# Properties predicted by machine learning for materials that may not exist (not first-principles results)

At the ML-r²SCAN level, the (110) facet of SrMgRh2Ge2 (P4mm, no. 99) shows a work function of 3.43 eV.
At the ML-r²SCAN level, amorphous Co59Ta21B20 (remark: a learned potential made the glass) shows a ρ of 11.26 g/cm³.
According to ML-r2SCAN+rVV10 with HSE06 band edges, copper(111) in contact with Ca-ended calcium zirconate (010) has a Schottky barrier height for electrons of 2.15 eV.
According to ML-r²SCAN, BaCaMgAu (Amm2, no. 38) has a predicted energy band gap of 0.00 eV.